CaBiN (201) (Pbcm, no. 57) by ML-r²SCAN → work function 3.5 eV
Ti$_{4}$PdAu (111) (P4/mmm, no. 123) by ML-r²SCAN → work function 4.0 eV